Surrogate-model predictions

Crystal & Functional & Remark & Result \\
\hline
P4/nmm InBi(102) on Cmcm Fe3Al2Si4(010) & ML-r2SCAN+rVV10 & - & interface separation energy 1.67 J/m^2 \\
cobalt sulfarsenide (010) covered by zirconium monogermanide (110) & ML-r2SCAN+rVV10 & this method failed a lab check: work of separation & interface separation energy 1.9 J/m^2 \\
BaNb7O9(001) covered by nickel monoboride (110) & ML-r2SCAN+rVV10 & - & interface separation energy 1.72 J/m^2 \\
BaZrN2(001) covered by gallium antimonide (110) & ML-r2SCAN+rVV10 & - & interface separation energy 0.52 J/m^2 \\
cobalt monoboride (110) covered by niobium carbide (100) & ML-r2SCAN+rVV10 & - & interface separation energy 2.94 J/m^2 \\
Hf2Te(100) covered by SrMg(110) & ML-r2SCAN+rVV10 & - & interface separation energy 1.37 J/m^2 \\
tungsten carbide (10-10) covered by ditantalum boride (101) & ML-r2SCAN+rVV10 & - & interface separation energy 4.89 J/m^2 \\
Pm-3n V3Si(100) on Pn-3m Ag2O(100) & ML-r2SCAN+rVV10 & this method failed a lab check: work of separation & interface separation energy 4.61 J/m^2 \\
cobalt monosilicide (110) covered by Nb5Ge3(110) & ML-r2SCAN+rVV10 & - & interface separation energy 4.01 J/m^2 \\
Ag2ZnSiO4(010) covered by nickel germanide (001) & ML-r2SCAN+rVV10 & this method failed a lab check: work of separation & interface separation energy 1.75 J/m^2 \\
Pd-terminated PdCoO2(0001) covered by cobalt aluminide (110) & ML-r2SCAN+rVV10 & this method has passed no lab check, and failed one on pairs that react & work of interfacial separation per unit area 5.02 J/m^2 \\
thallium fluoride (100) covered by palladium(100) & ML-r2SCAN+rVV10 & this method failed a lab check: work of separation & interface separation energy 1.29 J/m^2 \\
Fm-3m GdSb(100) on Cmcm ScGe2(010) & ML-r2SCAN+rVV10 & - & interface separation energy 1.45 J/m^2 \\
gallium(III) selenide (010) covered by PdCoO2(01-12) & ML-r2SCAN+rVV10 & this method failed a lab check: work of separation & interface separation energy 0.85 J/m^2 \\
Fd-3m LaRu2(111) on P42/mnm V8N(100) & ML-r2SCAN+rVV10 & - & interface separation energy 3.41 J/m^2 \\
copper(100) covered by titanium aluminide (101) & ML-r2SCAN+rVV10 & - & interface separation energy 3.7 J/m^2 \\
silicon(110) covered by CuAu3(100) & ML-r2SCAN+rVV10 & this method failed a lab check: work of separation & interface separation energy 2.75 J/m^2 \\
magnesium(0001) covered by Pd3Sn(111) & ML-r2SCAN+rVV10 & - & interface separation energy 2.32 J/m^2 \\
La(111) on PbF2(111) (fluorite structure) & ML-r2SCAN+rVV10 & this method failed a lab check: a work of adhesion's change between two substrates & work of interfacial separation per unit area 2.67 J/m^2 \\
ScAlN2(110) [wurtzite (10-10)] covered by titanium disilicide (010) (Cmcm) & ML-r2SCAN+rVV10 & this method failed a lab check: work of separation & interface separation energy 2.09 J/m^2 \\
lanthanum lutetium oxide (001) covered by Cu2ZnSiTe4(110) & ML-r2SCAN+rVV10 & - & interface separation energy 0.93 J/m^2 \\
NaScO2(10-14) covered by PtSn2(110) & ML-r2SCAN+rVV10 & this method failed a lab check: work of separation & interface separation energy 0.53 J/m^2 \\
bixbyite-structured indium oxide (110) covered by barium(110) & ML-r2SCAN+rVV10 & this method failed a lab check: a work of adhesion's change between two substrates & work of interfacial separation per unit area 2.45 J/m^2 \\
CaSnF6(01-12) covered by strontium stannate (001) & ML-r2SCAN+rVV10 & - & interface separation energy 1.18 J/m^2 \\
I-43d Sc4C3(100) on I4/mmm Ba2ZrS4(001) & ML-r2SCAN+rVV10 & - & interface separation energy 1.4 J/m^2 \\
strontium stannate (001) covered by iron(110) & ML-r2SCAN+rVV10 & this method failed a lab check: a work of adhesion's change between two substrates & work of interfacial separation per unit area 2.5 J/m^2 \\
I4/mcm Nb5Si3(100) on Fm-3m ZrB12(100) & ML-r2SCAN+rVV10 & - & interface separation energy 4.84 J/m^2 \\
Ba2ZnO3(001) covered by zinc selenide (100) & ML-r2SCAN+rVV10 & - & interface separation energy 1.09 J/m^2 \\
tungsten mononitride (0001) covered by monoclinic molybdenum dioxide (100) & ML-r2SCAN+rVV10 & - & interface separation energy 3.35 J/m^2 \\
diyttrium carbide (0001) covered by tungsten monoboride (001) & ML-r2SCAN+rVV10 & - & interface separation energy 3.57 J/m^2 \\
yttrium platinum antimonide (110) covered by zinc chloride (010) & ML-r2SCAN+rVV10 & - & interface separation energy 1.21 J/m^2 \\
Cmc21 BaZnF4(010) on I4/mmm Ba2ZrO4(001) & ML-r2SCAN+rVV10 & - & interface separation energy 0.71 J/m^2 \\